I4/mmm Sr4P2O(001) on F-43m GaP(110) by ML-r²SCAN+rVV10 with HSE06 band edges → valence offset (film less substrate) 0.18 eV
P42/mnm MgH2(101) on Pm-3m SrTiO3(110) by ML-r²SCAN+rVV10 with HSE06 band edges → valence offset (film less substrate) 0.95 eV